# Estimates from a network trained on simulations for possibly hypothetical materials (not simulated directly)

| crystal | symmetry | case | functional | remark | result |
|---|---|---|---|---|---|
| Ba2TiIrO6 | Fm-3m | - | ML-r2SCAN | - | bulk modulus 187 GPa |
| Na3LaCe2S6 | C2/m, #12 | T = 300 K | ML-r²SCAN+rVV10 | - | monoisotopic lattice thermal conductivity 2.7 W m-1 K-1 |
| La4ScAg | P4/mmm, #123 | - | ML-r2SCAN | - | modulus of rigidity 18 GPa |
| Zn2As3Cl | C2/c | - | ML-r2SCAN | - | static dielectric constant ε0 13 |
| β-Al0.5Ga1.5O3/β-Al2O3 interface grown on β-Al1.25Ga0.75O3(010) | - | - | an ML model of a dielectric-dependent hybrid with spin–orbit coupling | this method failed a lab check | barrier height for holes going from β-Al0.5Ga1.5O3 to β-Al2O3 0.2 eV |
| La3Si8W | I4_1/amd, #141 | - | ML-r2SCAN | - | modulus of rigidity 58 GPa |
| ZnAl2SnN4 | Pmn2_1, #31 | - | ML-r2SCAN | - | modulus of rigidity 100 GPa |
| Au | Fm-3m, #225 | manganese dissolved at low concentration | ML-r2SCAN | - | impurity solution energy relative to its pure element -0.9 eV |
| CsMoOCl3 | Pbam, #55 | - | ML-r²SCAN+U and HSE06 | - | static dielectric constant ε0 6.4 |
| Sn2Ge6IrAu4 | Cmmm, #65 | - | ML-r2SCAN | - | plasma frequency 4.4 eV |
| WMoO2S2 | P-6m2, #187 | sulfur vacancy | ML-DD-RSH-CAM | further charges may be stable | E(-1/0) - E_VBM 1.3 eV |
| amorphous Ge0.25Si0.11As0.16Se0.48 | - | - | an ML model of a learned potential | - | mass density 4.1 g/cm^3 |
| Li3NbSe4 | P-43m, #215 | - | ML-r²SCAN+rVV10 | - | modulus of rigidity 5 GPa |
| CuVF6 | P-1, #2 | - | ML-r2SCAN | - | hole effective mass 7 m₀ |
| 1L WSi2N4 contacted by Ru(10-10) | - | - | ML-r²SCAN+rVV10 with HSE06 band edges | this method failed a lab check | Schottky barrier to the conduction band 0.6 eV |
| RaAs3 | C2/m, #12 | - | ML-HSE06 | - | estimated band gap Eg 0.4 eV |
| Ti3Au2C2 | R-3m, #166 | - | ML-r2SCAN | - | bulk resistivity at room temperature 26 μΩ cm |
| La4Al2GeAu4 | R-3m, #166 | - | ML-r2SCAN | - | formation enthalpy -0.8 eV atom⁻¹ |
| tetragonal Bi2O2Se(112) with a monoclinic ZrTe3(001) overlayer | - | - | ML-r²SCAN+rVV10 with HSE06 band edges | this method failed a lab check | Schottky barrier to the conduction band 0.5 eV |
| N-terminated diamond(100) contacted by HfNi2Si2 | - | - | ML-r2SCAN | - | specific interfacial energy 2.5 J/m^2 |
| amorphous Ga0.08As0.21Se0.17S0.54 | - | - | an ML model of a learned potential | - | mass density 3.2 g/cm^3 |
| MgS/Al0.1875Ga0.8125As interface grown on GaAs(110) | - | - | ML-HSE06 with spin–orbit coupling | this method failed a lab check | barrier height for holes going from MgS to Al0.1875Ga0.8125As -2.4 eV |
| amorphous Y0.5Al0.31Si0.19O1.595 | - | - | ML-r2SCAN | a learned potential made the glass | estimated E_gap (incl. tail states) 4.4 eV |
| PdSeCl3 | C2/c, #15 | T = 300 K | ML-r²SCAN+U+rVV10 | - | monoisotopic lattice thermal conductivity 1.0 W m-1 K-1 |